crystal, symmetry, system, method, remark, result
AsMg₃Pt₁₁Zn₂, "Amm2, orthorhombic", -, ML-r2SCAN, -, plasma frequency 3.7 eV
C₄La₄Ni₁₃, "Cmmm, orthorhombic", -, ML-r2SCAN, -, plasma frequency 1.9 eV
Au₇CaIr₂Mn₇Pd₁₄, "C2, monoclinic", -, ML-r2SCAN, -, bulk modulus K 153 GPa
LaInO3/La0.5Y0.5ScO3 on PrScO3(001), -, -, an ML model of a dielectric-dependent hybrid + spin-orbit coupling, this method failed a lab check, E_c(second layer) - E_c(first layer) 1.1 eV
Nb₄O₉Sc₂, "Cc, monoclinic", -, ML-r2SCAN+U, -, E_form -3.0 eV per atom
"Al(111) grown on TiTe₂(0001), coincidence cell 2", -, -, ML-r2SCAN+rVV10, this method failed a lab check, ideal work of separation (W_sep) 0.6 J m⁻²
Ba₄Ga₃Ge, "Pmm2, orthorhombic", (001) face, ML-RPBE, -, adsorption energy of CO calculated with the RPBE functional -0.8 eV
Cd₂InMg₃, "P3̄m1, trigonal", -, ML-r2SCAN, -, predicted VBM–CBM gap 0.0 eV
BaLa2ZrS6, C2/m, -, ML-r2SCAN, -, bulk modulus K 48 GPa
Bi(TeO3)Cl, Pnma, -, ML-r2SCAN+rVV10, -, hole effective mass 4 mₑ
Dy₂S₄Zn, "Pnma, orthorhombic", vanadium at the zinc position, ML-HSE06, further charges may be stable; 4f levels left out, (0/+) thermodynamic transition level above the valence band edge 1.9 eV
LaNbSiO6, P21/c, -, ML-r2SCAN, -, "lattice contribution to the thermal conductivity at room temperature (directional average, single isotope per element, r2SCAN + BTE) 2.2 W/mK"